Machine-learning estimates, not calculations

Pm-3m TiIr3 (100) covered by P6_3/mmc Ti2AlN (0001) / ML-estimated r²SCAN+rVV10 / work of separation (WoS): 6.34 J/m^2
Fm-3m Tl2PtCl6 (110) covered by P4/mbm Nb3Si2 (110) / ML-estimated r²SCAN+rVV10 (remark: this method failed a lab check: work of separation) / work of separation (WoS): 2.28 J/m^2
I4/mcm TlSe (100) covered by Fm-3m PtSn2 (111) / ML-estimated r²SCAN+rVV10 (remark: this method failed a lab check: work of separation) / work of separation (WoS): 0.71 J/m^2
Pm-3m MgPd (111) covered by P6_3/mmc ZrNi3 (10-10) / ML-estimated r²SCAN+rVV10 / work of separation (WoS): 3.2 J/m^2